# Estimates from a network trained on simulations for known or invented materials

compound & space group & case & method & remark & result \\
\hline
Ga8Bi3Sb5 & Pm & - & ML-r²SCAN+rVV10 & - & ΔH$_f$ -0.09 eV atom⁻¹ \\
lanthanum aluminate (01-12) [R-3c] deposited on Zn$_2$PN$_3$ (100) [Cmc2$_1$] & - & - & ML-r²SCAN+rVV10 with HSE06 band edges & - & valence band offset ΔE$_v$ (positive if lower in Zn$_2$PN$_3$) -0.82 eV \\
Ag$_2$CuPdF$_6$ & No. 14 & (010) slab & ML-DFT-r2SCAN & - & surface energy σ 0.50 J/m² \\
Hf & No. 191 & dilute Cu dopant & ML-DFT-r2SCAN & - & enthalpy of dissolution of the solute from its elemental form 0.66 eV \\
Pt$_3$GeSb & No. 11 & - & ML-DFT-r2SCAN & - & plasma energy ħω_p 4.11 eV \\
Nd$_3$ONS$_2$ & No. 12 & - & ML-DFT-r2SCAN & - & effective hole mass 2.10 m_e \\
amorphous SiO2/HfO2 with an oxide layer of 75% W and 25% Sc & - & - & ML-DFT-r2SCAN & a learned potential made the glass; this method failed a lab check; the HfO2 is largely crystalline & change in threshold voltage -0.156 V \\
amorphous Al-La-Zr-O (cation ratio Al:La:Zr = 60:27:13) & - & - & ML-r²SCAN+rVV10 & a learned potential made the glass & gravimetric density 4.52 g/cc \\
Li4Ti(O2)3 & R3c & - & ML-DFT-HSE06 & - & estimated energy gap 4.70 eV \\
amorphous Ge32Si6Sb5S44Se13 & - & - & ML-r²SCAN+D3 & a learned potential made the glass & estimated band gap excluding tail states 1.90 eV \\
PbNi$_2$InO$_6$ & No. 146 & interchange of one Pb atom and one Ni atom, charge: 0 & ML-DFT-r2SCAN & - & defect formation energy E$_{form}$ of a closely spaced antisite pair 1.21 eV \\
amorphous Ta-Si-Al-Sr-O (cation ratio Ta:Si:Al:Sr = 38:30:25:7) & - & - & ML-DFT-HSE06 & a learned potential made the glass & estimated E$_{gap}$ (incl. tail states) 5.00 eV \\
β-Al$_{1.25}$Ga$_{0.75}$O$_3$/β-Al$_{0.25}$In$_{0.25}$Ga$_{1.5}$O$_3$, pseudomorphic on β-Al$_{1.25}$In$_{0.25}$Ga$_{0.5}$O$_3$(010) & - & - & an ML model of a dielectric-dependent hybrid+SOC & this method failed a lab check & valence band offset ΔE$_v$ (positive if lower in β-Al$_{0.25}$In$_{0.25}$Ga$_{1.5}$O$_3$) -0.11 eV \\
ZrFe$_4$Zn$_8$ & No. 139 & (101) slab & ML-RPBE & - & nitrogen adsorption energy calculated with the RPBE functional -0.76 eV \\
La$_5$SbS$_6$ & No. 1 & (-112) slab & ML-DFT-r2SCAN & - & surface energy σ 0.61 J/m² \\
Ga & No. 194 & dilute Ag dopant & ML-DFT-r2SCAN & - & enthalpy of dissolution of the solute from its elemental form 0.40 eV \\